Rough figures, taken from calculations and perturbed at random

According to approximate HSE06, a nearest-neighbor pair of a Si atom occupying a Hf site and substitutional Sc on the Hf sublattice in polar orthorhombic HfO2 (remark: the host may rearrange around Sc_Hf–Si_Hf(+1)) has a stabilization energy of the pair in Sc_Hf(0) + Si_Hf(+1) → Sc_Hf–Si_Hf(+1) of 0.09 eV.
At the approximate HSE06 level, an interstitial O atom as a nearest neighbour of O at a site normally held by C in 4H-SiC (P63mc) shows a +2/0 thermodynamic level (from VBM) of 0.4 eV.